Surrogate-model predictions

surrogate r²SCAN+rVV10 gives La(001) on Pd2Si(10−11) (Fe2P structure) (remark: this method has passed no lab check, and failed one on pairs that react) an interfacial work of separation of 3.03 J/m².
surrogate r²SCAN+rVV10 gives CsCl-type HoHg(111) on hexagonal CdSe(0001)A (remark: this method failed a lab check: work of separation) an interfacial work of separation of 2.13 J/m².
surrogate r²SCAN+rVV10 gives tetragonal WSi₂(001) on MoSi2-type TaNi₂(001) an interfacial work of separation of 4.95 J/m².
surrogate r²SCAN+rVV10 predicts that cubic CaO(100) on TiSi2-type RuAl₂(111) has an interfacial work of separation of 1.28 J/m².
surrogate r²SCAN+rVV10 predicts that orthorhombic ScGe₂(001) on antiperovskite K₃OI(100) (remark: this method failed a lab check: work of separation) has an interfacial work of separation of 1.29 J/m².
surrogate r²SCAN+rVV10 predicts that kesterite Cu₂ZnGeTe₄(100) on cubic InP(100) has an interfacial work of separation of 1.81 J/m².
surrogate r²SCAN+rVV10 gives CrB-type TaB(010) on cubic SrCl₂(110) (remark: this method failed a lab check: work of separation) an interfacial work of separation of 0.94 J/m².
surrogate r²SCAN+rVV10 gives monoclinic Ni₃Sn₄(001) on hexagonal WSe₂(0001) (remark: this method failed a lab check: work of separation) an interfacial work of separation of 0.59 J/m².
surrogate r²SCAN+rVV10 gives orthorhombic AlTaO₄(010) on cubic MgSe₂(100) an interfacial work of separation of 0.98 J/m².
surrogate r²SCAN+rVV10 predicts that cubic LiBr(110) on SiC(110) (F4̄3m) has an interfacial work of separation of 0.74 J/m².
surrogate r²SCAN+rVV10 gives tetragonal Sn(110) on orthorhombic LaRh(111) an interfacial work of separation of 2.09 J/m².
surrogate r²SCAN+rVV10 gives trigonal CaZn₂P₂(0001) on trigonal SrMg₂As₂(0001) an interfacial work of separation of 1.02 J/m².
surrogate r²SCAN+rVV10 predicts that cubic Cu₃Au(110) on cubic Yb(100) has an interfacial work of separation of 2.63 J/m².
surrogate r²SCAN+rVV10 gives cubic C(100) on cubic RbCl(100) an interfacial work of separation of 0.31 J/m².
surrogate r²SCAN+rVV10 gives C49 ZrSi₂(021) on cubic GaAs(110) (remark: this method failed a lab check: work of separation) an interfacial work of separation of 1.21 J/m².
surrogate r²SCAN+rVV10 predicts that Cmc21 Si2N2O(100) on P63mc AlN(11-20) has an interfacial work of separation of 2.74 J/m².
surrogate r²SCAN+rVV10 predicts that Td-WTe₂(001) on α-MoGe₂(001) has an interfacial work of separation of 1.32 J/m².
surrogate r²SCAN+rVV10 predicts that β′-TaRu(101) on orthorhombic W₂C(111) has an interfacial work of separation of 4.55 J/m².
surrogate r²SCAN+rVV10 gives TaN(112̄0) (P6̄m2) on cubic TmAu(111) an interfacial work of separation of 3.21 J/m².
surrogate r²SCAN+rVV10 gives cubic CaO(100) on hexagonal Al₅C₃N(0001) an interfacial work of separation of 0.81 J/m².
surrogate r²SCAN+rVV10 gives cubic RhSi(100) on orthorhombic SrSi₆N₈(100) (remark: this method failed a lab check: work of separation) an interfacial work of separation of 2.62 J/m².
surrogate r²SCAN+rVV10 gives Al(111) on LiF(110) (rock salt structure) (remark: this method failed a lab check: a work of adhesion's change between two substrates) an interfacial work of separation of 0.48 J/m².
surrogate r²SCAN+rVV10 gives R-3m Sb(0001) on Fm-3m TiC(100) an interfacial work of separation of 0.7 J/m².
surrogate r²SCAN+rVV10 predicts that cubic FeCo(110) on cubic LaP(100) (remark: this method failed a lab check: work of separation) has an interfacial work of separation of 2.17 J/m².
surrogate r²SCAN+rVV10 gives hexagonal Be(0001) on trigonal Ti₂O(101̄0) an interfacial work of separation of 4.06 J/m².
surrogate r²SCAN+rVV10 predicts that I-42d CuInTe2(110) on F-43m LiAlGe(110) has an interfacial work of separation of 1.37 J/m².
surrogate r²SCAN+rVV10 gives monoclinic Pt₅Se₄(001) on hexagonal CdS(112̄0) (remark: this method failed a lab check: work of separation) an interfacial work of separation of 0.55 J/m².
surrogate r²SCAN+rVV10 predicts that pyrite-type PdAs₂(111) on delafossite PtCoO₂(0001) has an interfacial work of separation of 4.36 J/m².
surrogate r²SCAN+rVV10 predicts that Ni(001)/RuB₂(210) (remark: this method has passed no lab check, and failed one on pairs that react) has an interfacial work of separation of 4.1 J/m².
surrogate r²SCAN+rVV10 gives cubic YPd₃(110) on trigonal SiO₂(011̄1) (remark: this method failed a lab check: work of separation) an interfacial work of separation of 2.18 J/m².
surrogate r²SCAN+rVV10 predicts that tetragonal Ti₃Ge(101) on columbite CaNb₂O₆(100) (remark: this method failed a lab check: work of separation) has an interfacial work of separation of 1.36 J/m².
surrogate r²SCAN+rVV10 gives orthorhombic IrGe(011) on rutile IrO₂(101) an interfacial work of separation of 1.76 J/m².